Machine-learning estimates, not calculations

| Formula | Space group | System | Functional | Result |
|---|---|---|---|---|
| cassiterite (stannic oxide) | - | nearest-neighbor N_{O}–Co_{i} pair | ML-predicted hybrid DFT (HSE06) | association energy (energy cost of separating the pair) for N_{O}^{0} + Co_{i}^{+3} -> (N_{O}–Co_{i})^{+3} 0.62 eV |
| monoclinic gallium(III) oxide | - | nearest-neighbor Ta_{Ga}–Ga_{i} pair | ML-predicted hybrid DFT (HSE06) | association energy (energy cost of separating the pair) for n-type limit, E_F = E_c 0.69 eV |
| wurtzite gallium(III) nitride | P63mc | nearest-neighbor As_{N}–Si_{N} pair | surrogate hybrid DFT (HSE06) | association energy (energy cost of separating the pair) for As_{N}^{0} + Si_{N}^{+3} -> (As_{N}–Si_{N})^{+3} 1.43 eV |
| 2H-WSe2 | P63/mmc | Be on W's site next to Br on Se's site | ML-estimated hybrid DFT (HSE06) | association energy (energy cost of separating the pair) for Be_{W}^{-2} + Br_{Se}^{+1} -> (Be_{W}–Br_{Se})^{-1} 1.29 eV |
| sinoite (disilicon dinitride oxide) | - | nearest-neighbor Ga_{O}–Na_{i} pair | ML-estimated hybrid DFT (HSE06) | association energy (energy cost of separating the pair) for Ga_{O}^{+2} + Na_{i}^{+1} -> (Ga_{O}–Na_{i})^{+3} -0.73 eV |
| zinc-blende SiGe | F-43m | interstitial Cr next to interstitial Li, an ordered alloy | ML-hybrid DFT (HSE06) | association energy (energy cost of separating the pair) for Cr_{i}^{+1} + Li_{i}^{+1} -> (Cr_{i}–Li_{i})^{+2} -0.05 eV |
| corundum (aluminum oxide) | - | nearest-neighbor Ba_{Al}–Mg_{Al} pair | ML-hybrid DFT (HSE06) | association energy (energy cost of separating the pair) for Ba_{Al}^{+1} + Mg_{Al}^{-1} -> (Ba_{Al}–Mg_{Al})^{0} 0.92 eV |
| monoclinic hafnia | - | nearest-neighbor Al_{Hf}–Br_{O} pair | ML-predicted hybrid DFT (HSE06) | association energy (energy cost of separating the pair) for Fermi level at the host's own trapped hole's level 2 eV |
| monoclinic ordered Hf0.5Zr0.5O2 | Pc | nearest-neighbor Cd_{Hf}–Li_{i} pair, ordered arrangement of the alloy atoms | ML-predicted hybrid DFT (HSE06) | association energy (energy cost of separating the pair) for Cd_{Hf}^{-2} + Li_{i}^{-1} -> (Cd_{Hf}–Li_{i})^{-3} 0.74 eV |
| zinc-blende gallium(III) arsenide | F-43m | nearest-neighbor Sr_{Ga}–Zr_{Ga} pair | ML-hybrid DFT (HSE06) | association energy (energy cost of separating the pair) for neutral pair from neutral constituents 1.57 eV |
| α-quartz GeO2 | P3121 | Fe on Ge's site next to Si on Ge's site | surrogate hybrid DFT (HSE06) | association energy (energy cost of separating the pair) for Fermi level at the host's own trapped hole's level 0.11 eV |
| beta-silicon nitride | P63/m | nearest-neighbor Ti_{Si}–Ti_{Si} pair | estimated hybrid DFT (HSE06) | association energy (energy cost of separating the pair) for p-type limit, E_F = E_v 0.09 eV |
| anatase TiO2 | I41/amd | N on O's site next to W on Ti's site | ML-predicted hybrid DFT (HSE06) | association energy (energy cost of separating the pair) for neutral pair from neutral constituents 2.25 eV |
| 4H-silicon carbide | P63mc | nearest-neighbor Va_{Si}–Fe_{i} pair | estimated hybrid DFT (HSE06) | association energy (energy cost of separating the pair) for Va_{Si}^{0} + Fe_{i}^{+1} -> (Va_{Si}–Fe_{i})^{+1} 3.16 eV |
| monoclinic IGZO | P2/m | nearest-neighbor Co_{i}–F_{i} pair, ordered arrangement of the alloy atoms | ML-estimated hybrid DFT (HSE06) | association energy (energy cost of separating the pair) for n-type limit, E_F = E_c 0.71 eV |
| wurtzite aluminum nitride | P63mc | nearest-neighbor B_{Al}–O_{N} pair | ML-hybrid DFT (HSE06) | association energy (energy cost of separating the pair) for neutral pair from neutral constituents 0.9 eV |
| C | Fd-3m | vacancy of C next to interstitial K | surrogate hybrid DFT (HSE06) | association energy (energy cost of separating the pair) for neutral pair from neutral constituents 7.76 eV |
| monoclinic zirconium dioxide | P21/c | nearest-neighbor As_{Zr}–In_{Zr} pair | surrogate hybrid DFT (HSE06) | association energy (energy cost of separating the pair) for E_F = E_v + E_g/2 0.42 eV |
| hafnon (hafnium orthosilicate) | - | nearest-neighbor Sr_{Hf}–Zn_{Hf} pair | ML-predicted hybrid DFT (HSE06) | association energy (energy cost of separating the pair) for Sr_{Hf}^{0} + Zn_{Hf}^{-1} -> (Sr_{Hf}–Zn_{Hf})^{-1} 1.11 eV |
| sphalerite (zinc sulphide) | - | nearest-neighbor I_{S}–H_{i} pair | ML-hybrid DFT (HSE06) | association energy (energy cost of separating the pair) for p-type limit, E_F = E_v -0.32 eV |
| CuAu-I ordered InGaAs2 | P-4m2 | interstitial Be next to interstitial vanadium (V, which isn't a vacancy), an ordered alloy | surrogate hybrid DFT (HSE06) | association energy (energy cost of separating the pair) for Be_{i}^{+2} + vanadium_{i}^{+1} -> (Be_{i}–vanadium_{i})^{+3} -0.33 eV |
| cubic yttria | - | nearest-neighbor Al_{Y}–Be_{Y} pair | estimated hybrid DFT (HSE06) | association energy (energy cost of separating the pair) for Al_{Y}^{0} + Be_{Y}^{+1} -> (Al_{Y}–Be_{Y})^{+1} 1.02 eV |
| alpha-quartz SiO2 | P3221 | Li on Si's site next to P on Si's site | ML-estimated hybrid DFT (HSE06) | association energy (energy cost of separating the pair) for neutral pair from neutral constituents 6.31 eV |
| diamond cubic silicon | Fd-3m | nearest-neighbor Cr_{Si}–N_{Si} pair | ML-predicted hybrid DFT (HSE06) | association energy (energy cost of separating the pair) for Cr_{Si}^{0} + N_{Si}^{0} -> (Cr_{Si}–N_{Si})^{0} 1.5 eV |
| cuprite copper(I) oxide | - | nearest-neighbor As_{O}–Y_{Cu} pair | surrogate hybrid DFT (HSE06) | association energy (energy cost of separating the pair) for neutral pair from neutral constituents 1.67 eV |
| cubic boron arsenide | - | nearest-neighbor In_{B}–Y_{B} pair | surrogate hybrid DFT (HSE06) | association energy (energy cost of separating the pair) for In_{B}^{0} + Y_{B}^{0} + h⁺ -> (In_{B}–Y_{B})^{+1} -0.07 eV |
| wurtzite beryllia | - | nearest-neighbor Ga_{Be}–K_{i} pair | estimated hybrid DFT (HSE06) | association energy (energy cost of separating the pair) for neutral pair from neutral constituents 3.57 eV |
| zinc-blende indium(III) phosphide | F-43m | nearest-neighbor C_{i}–H_{i} pair | ML-predicted hybrid DFT (HSE06) | association energy (energy cost of separating the pair) for neutral pair from neutral constituents 1.91 eV |
| diamond-cubic germanium | - | nearest-neighbor Co_{i}–N_{i} pair | ML-predicted hybrid DFT (HSE06) | association energy (energy cost of separating the pair) for Co_{i}^{+1} + N_{i}^{-1} -> (Co_{i}–N_{i})^{0} 1.1 eV |
| sphalerite zinc telluride | - | nearest-neighbor Y_{Zn}–H_{i} pair | ML-estimated hybrid DFT (HSE06) | association energy (energy cost of separating the pair) for Y_{Zn}^{+1} + H_{i}^{-1} -> (Y_{Zn}–H_{i})^{0} 0.73 eV |
| rhombohedral LAO | - | nearest-neighbor Cl_{O}–Mg_{Al} pair | ML-predicted hybrid DFT (HSE06) | association energy (energy cost of separating the pair) for Cl_{O}^{+1} + Mg_{Al}^{-1} -> (Cl_{O}–Mg_{Al})^{0} 0.42 eV |
| B3 aluminum arsenide | - | nearest-neighbor C_{Al}–Fe_{Al} pair | surrogate hybrid DFT (HSE06) | association energy (energy cost of separating the pair) for C_{Al}^{+1} + Fe_{Al}^{-1} -> (C_{Al}–Fe_{Al})^{0} 0.61 eV |